Machine-learning estimates, not calculations

Formula	Functional	Remark	Interfacial work of separation [J m⁻²]
Pm-3m TbHg(111) on Pnma TiB(001)	ML-r2SCAN+rVV10	-	3.1
Fm-3m Ni(100) on Pnnm CaCl2(100)	ML-r2SCAN+rVV10	this method failed a lab check: work of separation	0.7
I4/m Ga2Te5(101) on Cmce KO(010)	ML-r2SCAN+rVV10	-	0.5
CuInO$_{2}$ (11$\bar{2}$0) (R$\bar{3}$m) with a LaS (100) (Fm$\bar{3}$m) overlayer	ML-r2SCAN+rVV10	this method failed a lab check: work of separation	2.1
ScAl$_{3}$ (100) (Pm$\bar{3}$m) with a V$_{3}$B$_{2}$ (110) (P4/mbm) overlayer	ML-r2SCAN+rVV10	-	4.1
Ba$_{3}$MgNb$_{2}$O$_{9}$ (10$\bar{1}$2) (P$\bar{3}$m1) with a BaPdS$_{2}$ (110) (Cmcm) overlayer	ML-r2SCAN+rVV10	-	0.9
Pb$_{2}$ZrTiO$_{6}$ (110) (I4mm) [perovskite (100)] with a SrF$_{2}$ (110) (Fm$\bar{3}$m) overlayer	ML-r2SCAN+rVV10	-	1.4
SiC (110) (F$\bar{4}$3m) with a LaOS (201) (Cmce) overlayer	ML-r2SCAN+rVV10	-	1.7
PbSe (110) (Fm$\bar{3}$m) with a CaAg (010) (Cmcm) overlayer	ML-r2SCAN+rVV10	this method failed a lab check: work of separation	1
SrCaGe (001) (Pnma) with a SrSn$_{2}$As$_{2}$ (0001) (R$\bar{3}$m) overlayer	ML-r2SCAN+rVV10	this method failed a lab check: work of separation	0.7
NaHoS$_{2}$ (10$\bar{1}$4) (R$\bar{3}$m) with a BaMoO$_{4}$ (001) (I4$_{1}$/a) overlayer	ML-r2SCAN+rVV10	-	0.8
C2/c Cu6Sn5(100) on P-4m2 AlGaAs2(100) [zincblende (110)]	ML-r2SCAN+rVV10	this method failed a lab check: work of separation	1.2
Zn$_{2}$PN$_{3}$ (100) (Cmc2$_{1}$) with an Ir$_{3}$Si (101) (I4/mcm) overlayer	ML-r2SCAN+rVV10	this method failed a lab check: work of separation	2.2
Zr$_{3}$Al$_{3}$C$_{5}$ (0001) (P6$_{3}$/mmc) with a Ti$_{3}$InN (100) (Pm$\bar{3}$m) overlayer	ML-r2SCAN+rVV10	-	3
Fm-3m RbI(110) on Pnnm CaCl2(110)	ML-r2SCAN+rVV10	-	0.3
MgB$_{7}$ (010) (Imma) with a ZnGa$_{2}$O$_{4}$ (110) (Fd$\bar{3}$m) overlayer	ML-r2SCAN+rVV10	-	3.5